ML-r²SCAN predicts that Mg5BGa4 in P4/mmm has an Im ε_inter at ħω = 1 eV of 27.7.
ML-r²SCAN gives cubic CaPd3 in #221 an Im ε_inter at ħω = 1 eV of 19.7.
ML-r²SCAN predicts that Ca2AgMg3 in P63/mmc has an Im ε_inter at ħω = 1 eV of 32.7.
ML-r²SCAN predicts that orthorhombic Cr4BN2 in #63 has an Im ε_inter at ħω = 1 eV of 32.6.
ML-r²SCAN gives tetragonal PtGe4 in #139 an Im ε_inter at ħω = 1 eV of 44.3.
ML-r²SCAN predicts that tetragonal Zr2Nb12In3Ir2 in #123 has an Im ε_inter at ħω = 1 eV of 49.5.
ML-r²SCAN gives tetragonal SrZn4Sb2 in #140 an Im ε_inter at ħω = 1 eV of 15.7.
ML-r²SCAN predicts that cubic Ca3Ir4Sn4 in #217 has an Im ε_inter at ħω = 1 eV of 22.3.
ML-r²SCAN predicts that cubic Ra2RhZrO6 in #225 has an Im ε_inter at ħω = 1 eV of 0.083.
ML-r²SCAN predicts that orthorhombic LaRhRu2 in #62 has an Im ε_inter at ħω = 1 eV of 55.5.
ML-r²SCAN predicts that trigonal Co2NiCuAl6 in #156 has an Im ε_inter at ħω = 1 eV of 20.4.
ML-r²SCAN gives rhombohedral KAg4Sb2 in #166 an Im ε_inter at ħω = 1 eV of 4.71.
ML-r²SCAN predicts that La2Ir2Sn3 in C2/m has an Im ε_inter at ħω = 1 eV of 26.2.
ML-r²SCAN gives hexagonal Hf3NiCu2Mg3 in #189 an Im ε_inter at ħω = 1 eV of 31.5.
ML-r²SCAN gives hexagonal Eu2Cu2SnGeAs2 in #174 an Im ε_inter at ħω = 1 eV of 18.2.
ML-r²SCAN gives rhombohedral NiAgSn6 in #148 an Im ε_inter at ħω = 1 eV of 79.
ML-r²SCAN+rVV10 predicts that monoclinic Hf2AlSn6 in #12 has an Im ε_inter at ħω = 1 eV of 47.5.
ML-r²SCAN gives tetragonal Ba2Ni3CuAs4 in #115 an Im ε_inter at ħω = 1 eV of 23.3.
ML-r²SCAN gives rhombohedral Ba2Ir4GaGe4 in #148 an Im ε_inter at ħω = 1 eV of 17.7.
ML-r²SCAN predicts that Y2Pt9Ge in P4/mmm has an Im ε_inter at ħω = 1 eV of 29.9.
ML-r²SCAN predicts that Sc16Ni12Ir3Ru in Pmmm has an Im ε_inter at ħω = 1 eV of 20.9.
ML-r²SCAN gives monoclinic NiPt2In6 in #6 an Im ε_inter at ħω = 1 eV of 29.3.
ML-r²SCAN gives trigonal Y2LaRh3 in #164 an Im ε_inter at ħω = 1 eV of 32.8.
ML-r²SCAN predicts that orthorhombic S2Pd4Bi3 in #64 has an Im ε_inter at ħω = 1 eV of 33.0.